Estimated by a model fitted to DFT

Crystal	Method	Remark	Work of separation [J/m²]
P63/mmc Mg(0001)/R-3 La4Ti3O12(01-12) interface	ML-predicted r²SCAN+rVV10	this method failed a lab check: work of separation	1.12
P4/mmm NbIr(101) on P6/mmm La10Si8O3(10-10)	ML-predicted r²SCAN+rVV10	-	3.13
P21/m TaSe3(10-2)/Pm-3m AuZn(100) interface	ML-predicted r²SCAN+rVV10	-	1.26
R-3m NaLuS2(0001)/Fd-3m Si(110) interface	ML-predicted r²SCAN+rVV10	-	0.47
Fm-3m Yb(100)/Pm-3m HfIr3(100) interface	ML-predicted r²SCAN+rVV10	-	3.45
Pnma SrZnO2(100)/P-3m1 ZrSe2(0001) interface	ML-predicted r²SCAN+rVV10	-	0.33
Fm-3m KBr(100) on Pm-3m K3AuO(100)	ML-predicted r²SCAN+rVV10	-	0.21
P4mm PbTiO3(100)/R-3m KLuS2(10-14) interface	ML-predicted r²SCAN+rVV10	-	1.56
Pnnm NiSb2(010)/Pm-3m ZrRu(110) interface	ML-predicted r²SCAN+rVV10	-	2.49
P21/c PrCuS2(001)/Pmc21 ScAlN2(010) [wurtzite (10-10)] interface	ML-predicted r²SCAN+rVV10	-	1.4
PbF2(110) (fluorite structure) covered by Pt(001)	ML-predicted r²SCAN+rVV10	this method failed a lab check: a work of adhesion's change between two substrates	0.7
Fm-3m Pb(100)/Pm-3n Nb3Pt(110) interface	ML-predicted r²SCAN+rVV10	-	2.54
I41/amd ThCl4(001)/Pnma Sb2Se3(100) interface	ML-predicted r²SCAN+rVV10	-	0.24
Pm-3m NdCd(111)/Fddd RuGa2(001) interface	ML-predicted r²SCAN+rVV10	this method failed a lab check: work of separation	2.59
C2/m Ga2O3(100)/Cmc21 Mg2PN3(100) interface	ML-predicted r²SCAN+rVV10	-	0.92
Pbcn Mo2C(101)/P-3m1 HfS2(0001) interface	ML-predicted r²SCAN+rVV10	this method failed a lab check: work of separation	1.68